Estimates from a network trained on simulations for materials that may not exist.

| Compound | Method | Remark | Work of interfacial separation [J m⁻²] |
|---|---|---|---|
| BaF$_{2}$(110)/CsICl$_{2}$(01-12) stack, fit 2 | ML-r2SCAN+rVV10 | this method failed a lab check | 0.21 |